Surrogate-model predictions for real and hypothetical materials (not first-principles results)

- elemental bismuth [R$\bar{3}$m], Sc at infinite dilution: ML-r2SCAN+rVV10 solution energy relative to the elemental solute -0.10 eV